Approximate values from a learned model.

compound  space group  system  theory  remark  result
In2O3(0001) (corundum structure)/Ta(110) interface  -  -  ML-r²SCAN+rVV10 with HSE06 band edges  -  electron barrier -0.74 eV
Mg2Ge  Fm-3m  Cr on Ge's site  ML-HSE06  further charges may be stable  transition level above valence band (0/-1) 0.33 eV
Si5O2N2  P2_1, #4  -  ML-r2SCAN  -  mean lattice thermal conductivity with one isotope of each element at 300 K by the Boltzmann equation in r2SCAN 35 W/(m K)
β-Al1.25In0.25Ga0.5O3/β-Al0.25Ga1.75O3 on β-Al0.25Ga1.75O3(010)  -  -  an ML model of a dielectric-dependent hybrid + SOC  this method failed a lab check  hole barrier from the first layer into the second -0.17 eV
Xe(111) [Fm-3m]/BaO2H2(001) [P2_1/c] heterostructure, coincidence cell 2  -  -  ML-r²SCAN+rVV10 with HSE06 band edges  -  valence offset (film less substrate) -2.34 eV
Ni3La/a-ZrO2 interface, with 2 interfacial O atoms per nm²  -  -  ML-r2SCAN  a learned potential made the glass; this method failed a lab check  effective work function 3.66 eV
SrHfO3(001) (orthorhombic perovskite type)/CuPd(110) interface  -  -  ML-r²SCAN+rVV10 with HSE06 band edges  -  electron barrier 2.55 eV
SbGa31N32  Imm2, #44  -  ML-HSE06+D3  -  predicted band gap 1.09 eV
In0.5Ga0.5As0.5625P0.4375/In0.6875Al0.3125As on ZnSe(110)  -  -  ML-HSE06 + SOC  this method failed a lab check  hole barrier from the first layer into the second -0.20 eV
Pd  Fm-3m  dilute Al solute  ML-r2SCAN  -  heat of solution from its element -2.68 eV
In3Rh9Lu3Si2  P-62m, #189  -  ML-r2SCAN  -  shear modulus 69 GPa
TiAl3 on SiGe(001)  -  -  ML-r²SCAN with HSE06 band edges  this method failed a lab check  electron barrier 0.49 eV
Ag3Al3Se2S4  I-42d, #122  neutral silver monovacancy, under silver-rich conditions  ML-r²SCAN+rVV10  -  formation energy 0.92 eV
Rh3Ir2Mo3CoSc4  R-3m, #166  -  ML-r2SCAN  -  shear modulus 76 GPa
interface of In0.75Ga0.25As0.4375P0.5625 with ZnTe (substrate: GaSb(001))  -  -  ML-HSE06 + SOC  this method failed a lab check  electron barrier from the first layer into the second 1.29 eV
interface of Al0.5Ga0.5As0.125Sb0.875 with CdSTe (37.5% Te) (substrate: GaSb(110))  -  -  ML-HSE06 + SOC  this method failed a lab check  electron barrier from the first layer into the second -0.88 eV
MgCaSi2P4  I-4  neutral Mg vacancy, Mg-rich  ML-r2SCAN  -  formation energy 3.68 eV
HoAs(100) [Fm-3m]/CsICl2(0001) [R-3m] stack, coincidence cell 4  -  -  ML-r²SCAN+rVV10  this method failed a lab check  work of separation 0.45 J/m²
interface of β-Al0.25In0.25Ga1.5O3 with β-(In0.125Ga0.875)2O3 (substrate: β-Al0.25Ga1.75O3(010))  -  -  an ML model of a dielectric-dependent hybrid + SOC  this method failed a lab check  hole barrier from the first layer into the second 0.05 eV
Li2Ca3LaCuAs4  F-43m  at 300 K  ML-r2SCAN  -  isotopically pure lattice thermal conductivity 2.12 W/(m K)
In0.8125Ga0.1875As0.375P0.625/In0.9375Ga0.0625As0.875P0.125 on In0.375Ga0.625As(001)  -  -  ML-HSE06 + SOC  this method failed a lab check  electron barrier from the first layer into the second -0.28 eV
AlGe2Cu  Cc  -  ML-r²SCAN+rVV10  -  bulk modulus 85 GPa
Co2AlSi2(01-11) [P-3m1] on InGaSb2(100) [P-4m2] [zincblende (110)], coincidence cell 2  -  -  ML-r²SCAN+rVV10 with HSE06 band edges  this method failed a lab check  electron barrier -0.08 eV
a-SiO2/a-HfO2 heterostructure with a ternary oxide interlayer of 50 cation% Tc and 50 cation% Zr  -  -  ML-r2SCAN  a learned potential made the glass; this method failed a lab check; the HfO2 is largely crystalline  threshold shift -0.204 V